Estimates for ideal, clean interfaces

## tetragonal Pd4S (001)/cubic LuRh2 (110) interface
ML-r2SCAN+rVV10 results
work of separation: 4.12 J m⁻²

## MoN-ended MoN (11−20) (δ-MoN structure)–Pb (001) interface
ML-r2SCAN+rVV10 results
remark: this method has passed no lab check, and failed one on pairs that react
work of separation: 1.42 J m⁻²

## B2 VTc (110)/tetragonal BaTiO3 (100) interface
ML-r2SCAN+rVV10 results
remark: this method failed a lab check: work of separation
work of separation: 2.53 J m⁻²

## Pd(111) on Al-ended V2AlC(0001) (211 MAX structure)
ML-r2SCAN+rVV10 results
remark: this method has passed no lab check, and failed one on pairs that react
work of separation: 4.93 J m⁻²

## trigonal Ta2C (10-10)/tetragonal YSi2 (101) interface
ML-r2SCAN+rVV10 results
work of separation: 4.24 J m⁻²

## cubic ScPd3 (100)/orthorhombic BiInO3 (100) interface
ML-r2SCAN+rVV10 results
remark: this method failed a lab check: work of separation
work of separation: 2.4 J m⁻²

## NaCl-type ThSe (100)/L12 ThRh3 (100) interface
ML-r2SCAN+rVV10 results
work of separation: 4.2 J m⁻²

## α-MoGe2 (001)/orthorhombic PtSi (100) interface
ML-r2SCAN+rVV10 results
work of separation: 3.17 J m⁻²

## V2O5 (001) (shcherbinaite structure)–Cd (0001) interface
ML-r2SCAN+rVV10 results
remark: this method failed a lab check: a work of adhesion's change between two substrates
work of separation: 0.63 J m⁻²

## I4/mmm Th2N2Te(103) on F-43m BP(110)
ML-r2SCAN+rVV10 results
work of separation: 1.31 J m⁻²

## α-Th (100)/orthorhombic CaTiO3 (010) interface
ML-r2SCAN+rVV10 results
remark: this method failed a lab check: work of separation
work of separation: 2.31 J m⁻²

## cubic SiGe (110)/tetragonal CdZnTe2 (100) [zincblende (110)] interface
ML-r2SCAN+rVV10 results
work of separation: 1.09 J m⁻²

## P42/mnm Ti2N(110) on R-3 CaPtF6(01-12)
ML-r2SCAN+rVV10 results
remark: this method failed a lab check: work of separation
work of separation: 5.78 J m⁻²

## P4/mmm MnGa(001) on Fm-3m ThN(100)
ML-r2SCAN+rVV10 results
work of separation: 2.22 J m⁻²

## CaO (110) (rock salt structure)–Ag (001) interface
ML-r2SCAN+rVV10 results
remark: this method failed a lab check: a work of adhesion's change between two substrates
work of separation: 1.21 J m⁻²

## orthorhombic ZrPtGe (100)/cubic MgAu (110) interface
ML-r2SCAN+rVV10 results
work of separation: 2.52 J m⁻²